Surrogate-model predictions

## m-HfO2, sodium at a hafnium site next to a tin atom occupying a hafnium site
estimated HSE06 results
remark: shallow levels aren't counted
transition level above valence band (-1/-3): 1.73 eV